A fitted model's guesses (not first-principles results).

Formula, Functional, Remark, Electron barrier [eV]
CuAl2 on α-Ga2O3(11-20), ML-r2SCAN with HSE06 band edges, this method failed a lab check, -0.02
Zr3Fe on AlN(0001), ML-r2SCAN with HSE06 band edges, this method failed a lab check, 2.73
Ni2Ga3 on c-BN(110), ML-r2SCAN with HSE06 band edges, this method failed a lab check, 2.56
IrGe on O-terminated diamond(001), ML-r2SCAN with HSE06 band edges, this method failed a lab check, 3.20
YRh5 on Si(110), ML-r2SCAN with HSE06 band edges, this method failed a lab check, 0.58
Zr2Ag on AlN(000-1), ML-r2SCAN with HSE06 band edges, this method failed a lab check, 1.32
ZrVSi on AlGaN2(10-10), ML-r2SCAN with HSE06 band edges, this method failed a lab check, 1.68
LaZn4 on 6H-SiC(000-1), ML-r2SCAN with HSE06 band edges, this method failed a lab check, 2.05
Lu on 3C-SiC(001), ML-r2SCAN with HSE06 band edges, this method failed a lab check, 0.36
NbCrN on β-Ga2O3(010), ML-r2SCAN with HSE06 band edges, this method failed a lab check, 0.30
Ta5Si3 on InAlAs2(110), ML-r2SCAN with HSE06 band edges, this method failed a lab check, 0.45
"Ta2Co on Si(111), with interfacial Hf", ML-r2SCAN with HSE06 band edges, this method failed a lab check, 0.43